Approximate values from a learned model (not first-principles results):

- VP on a 6H-SiC (0001) substrate: ML-r²SCAN with HSE06 band edges (remark: this method failed a lab check) electron barrier 0.75 eV
- Ge7Si25 (P1), Al on Ge's site, in the growth that favours it most: ML-r²SCAN with HSE06 band edges (remark: further charges may be stable) formation energy with Fermi level in mid gap 0.47 eV